Machine-learning estimates, not calculations

## film of AlSb(110) on TlBiS2(10-14)
surrogate r2SCAN+rVV10 results
ideal work of separation (W_sep): 0.82 J/m^2